Surrogate-model predictions

Compound & Method & Remark & Work of separation [J/m²] \\
\hline
Cmcm TaB(111) on Im-3m W(100) & ML-predicted r2SCAN+rVV10 & - & 5.8 \\
InPS$_4$ (100)/GdGaO$_3$ (110) & ML-predicted r2SCAN+rVV10 & - & 0.6 \\
Cmc21 K2S3(100) on P-4m2 AlInAs2(100) [zincblende (110)] & ML-predicted r2SCAN+rVV10 & - & 0.9 \\
cubic TaN (100)/HfB$_{12}$ (110) & ML-predicted r2SCAN+rVV10 & - & 3.5 \\
Co$_2$AlSi$_2$ (0001)/BaPdS$_2$ (010) & ML-predicted r2SCAN+rVV10 & this method failed a lab check: work of separation & 0.9 \\
Re (10$\bar{1}$0)/PtSi (011) & ML-predicted r2SCAN+rVV10 & - & 3.7 \\
ThN (100)/FeSn (20$\bar{2}$1) & ML-predicted r2SCAN+rVV10 & - & 1.9 \\
Ir$_2$P (110)/InS (010) & ML-predicted r2SCAN+rVV10 & this method failed a lab check: work of separation & 1.8 \\